Estimates for ideal, clean interfaces

Formula  Functional  Remark  Work of separation [J/m²]
Sr(111) on Si-ended CoSi(111) (FeSi structure)  ML-r2SCAN+rVV10  this method has passed no lab check, and failed one on pairs that react  2.49
FeCo(110) (Pm3̄m)/Na₂HgO₂(110) (I4/mmm) junction  ML-r2SCAN+rVV10  this method failed a lab check: work of separation  2.39
MoSi₂(001) (I4/mmm)/LuRh₂(100) (Fd3̄m) junction  ML-r2SCAN+rVV10  -  4.17
NbRh₃(110) (Pm3̄m)/Pd₄S(100) (P4̄2₁c) junction  ML-r2SCAN+rVV10  -  4.39
TaIr₃(100) (Pm3̄m)/HfW₂(111) (Fd3̄m) junction  ML-r2SCAN+rVV10  -  6.55
Ni₃Si(100) (Pm3̄m)/NaCl(100) (Fm3̄m) junction  ML-r2SCAN+rVV10  this method failed a lab check: work of separation  0.65
FeSn(202̄1) (P6/mmm)/Co(0001) (P6₃/mmc) junction  ML-r2SCAN+rVV10  -  3.06
Cu(001)/Ru-ended caesium chloride-structured RuSi(111)  ML-r2SCAN+rVV10  this method has passed no lab check, and failed one on pairs that react  3.19
TiRe(110) (Pm3̄m)/Ba₃SnO(110) (Pm3̄m) junction  ML-r2SCAN+rVV10  -  1.64
VB₂(101̄1) (P6/mmm)/CuInS₂(110) (I4̄2d) junction  ML-r2SCAN+rVV10  this method failed a lab check: work of separation  1.19
Cd(101̄0) (P6₃/mmc)/NbRuSb(110) (F4̄3m) junction  ML-r2SCAN+rVV10  this method failed a lab check: work of separation  1.91
V₂AlC(0001) (P6₃/mmc)/LaSeF(0001) (P6₃/mmc) junction  ML-r2SCAN+rVV10  this method failed a lab check: work of separation  1.27
Ni(100) (Fm3̄m)/SrTe(100) (Fm3̄m) junction  ML-r2SCAN+rVV10  this method failed a lab check: work of separation  1.47
Pb(111)/MnP-structured NiSi(111)  ML-r2SCAN+rVV10  this method has passed no lab check, and failed one on pairs that react  1.53
Ni₃Ge(111) (Pm3̄m)/Ta₂C(0001) (P3̄m1) junction  ML-r2SCAN+rVV10  -  5.04
P6422 TaSi2(10-11) on Fm-3m Ir(100)  ML-r2SCAN+rVV10  -  5.22
P-4m2 Si3Ge(112) [diamond structure (110)] on Fm-3m KBr(110)  ML-r2SCAN+rVV10  -  0.38
Fm-3m Cu(111) on P-6m2 MoC(11-20)  ML-r2SCAN+rVV10  -  3.37
Sc₅Si₃(101̄0) (P6₃/mcm)/Co₂FeAl(100) (Fm3̄m) junction  ML-r2SCAN+rVV10  -  4.25
R32 Ni3S2(01-12) on Pm-3m HfIr3(100)  ML-r2SCAN+rVV10  -  3.6
Cmce Ga(100) on P63/mmc V2GaC(0001)  ML-r2SCAN+rVV10  -  3.81
TiGa₃(112) (I4/mmm)/TaAs(103) (I4₁md) junction  ML-r2SCAN+rVV10  -  1.99
I4/m Ti5Se4(110) on I4/mmm WSi2(001)  ML-r2SCAN+rVV10  -  1.43
Pmmn RuB2(110) on Pnma MoO3(100)  ML-r2SCAN+rVV10  this method failed a lab check: work of separation  1.84